Q: What does ML-r²SCAN+U give for tetragonal AgMnNbO<sub>6</sub> (P4<sub>2</sub>nm)?
A: The energy separation to the next valence band of the same spin is 0.005 eV.